Task: estimate the ML-r2SCAN result for Cu2Sn(SeO4)2 (R-3m).
Answer: predicted band gap 0.67 eV

Task: estimate the ML model of a dielectric-dependent hybrid with spin–orbit coupling result for the La₀.₅Bi₀.₅InO₃/SrSnO₃ heterojunction on BaHf₀.₂₅Ti₀.₇₅O₃(001) (remark: this method failed a lab check).
Answer: electron barrier from the first layer into the second -1.12 eV